Learned estimates of DFT results for real and hypothetical materials.

We ran ML-r2SCAN+rVV10 with HSE06 band edges on InGaO$_{3}$(0001) [P6$_{3}$/mmc] on Li$_{2}$Te(111) [Fm$\bar{3}$m], fit 2 and found that its valence band offset ΔE$_{v}$ (positive if lower in Li$_{2}$Te) is -3.28 eV.
When a Cl$_{\mathrm{O}}$ center in O6 Sr3 W1 (space group R$\bar{3}$) (under the most favorable growth conditions for the defect) is calculated with ML-r2SCAN with HSE06 band edges (remark: further charges may be stable), the defect formation enthalpy with the Fermi energy at midgap is 0.22 eV.